Learned estimates of DFT results for materials that may not exist (not simulated directly):

Task: estimate the ML-r2SCAN result for Ni2LuSi3 (space group I4/mmm).
Answer: reflectance (λ = 633 nm) 48.0 %

Task: estimate the ML-r2SCAN result for Pd2BiSn (space group Amm2).
Answer: reflectance (λ = 633 nm) 68.0 %

Q: What does ML-r2SCAN give for Cu2IrZr3 (space group Cmmm)?
A: The reflectance (λ = 633 nm) is 61.1 %.

Q: What does ML-r2SCAN give for AgPtBa (space group Fm-3m)?
A: The reflectance (λ = 633 nm) is 41.7 %.